crystal; symmetry; system; functional; cutoff frequency for 50% of the phonon heat transport [cm-1]
K₄TiO₄; P1̄, No. 2; at a temperature of 300 K; ML-DFT-r2SCAN; 42.4
BaMoO₄; I4₁/a, No. 88; at a temperature of 300 K; ML-DFT-r2SCAN; 47.5
Rb₂K₂BeP₂; C222₁, No. 20; at a temperature of 300 K; ML-r2SCAN+rVV10; 29.8
ZnMnP₂O₆; C2/c, No. 15; at a temperature of 300 K; ML-r2SCAN+U; 62.7
FeBi₂S₄; I4̄2m, No. 121; at a temperature of 300 K; ML-r2SCAN+rVV10; 28.2
Ba₃Ti₂O₇; I4/mmm, No. 139; at a temperature of 300 K; ML-DFT-r2SCAN; 71.8
SrCa₆BeGeP₄; P4̄, No. 81; at a temperature of 300 K; ML-r2SCAN+rVV10; 54.6
SbOF₃; P2₁/m, No. 11; at a temperature of 300 K; ML-DFT-r2SCAN; 50.4
Ba₂BiTaO₆; I4/mmm, No. 139; at a temperature of 300 K; ML-r2SCAN+U; 102
SrVNi₅WO₁₄; P1̄, No. 2; at a temperature of 300 K; ML-r2SCAN+U; 58.3
Ba₇ZrTa₁₆O₄₈; P1, No. 1; at a temperature of 300 K; ML-DFT-r2SCAN; 38.2
Sr4FeGeO8; Cmmm; at 300 K; ML-r2SCAN+U; 68.5
Rb₂GeTeO₆; P3̄1c, No. 163; at a temperature of 300 K; ML-DFT-r2SCAN; 79.4
Ba₂NbMoN₅; Cmc2₁, No. 36; at a temperature of 300 K; ML-DFT-r2SCAN; 54.2
LiNbO₂F₂; P2₁/c, No. 14; at a temperature of 300 K; ML-DFT-r2SCAN; 72.5
HfVCl₆; P3̄1m, No. 162; at a temperature of 300 K; ML-r2SCAN+U+rVV10; 42.1
Li₆SiGe₂S₉; Imm2, No. 44; at a temperature of 300 K; ML-DFT-r2SCAN; 45.7
AgAl(SeO₄)₂; C2/m, No. 12; at a temperature of 300 K; ML-DFT-r2SCAN; 114
Li₄Al₃SnRu₄O₁₈; Pc, No. 7; at a temperature of 300 K; ML-DFT-r2SCAN; 72.9
Li2SnS3; Cc; at 300 K; ML-DFT-r2SCAN; 37.7
Li₂PuN₂; I4/mmm, No. 139; at a temperature of 300 K; ML-DFT-r2SCAN; 66.2
Ag3WSe4; P-4; at 300 K; ML-r2SCAN+rVV10; 17.0
Sm₄Ge₃S₁₂; R3c, No. 161; at a temperature of 300 K; ML-r2SCAN+rVV10; 39.2
Ba₃Gd₂IrO₉; P3̄m1, No. 164; at a temperature of 300 K; ML-DFT-r2SCAN; 63.6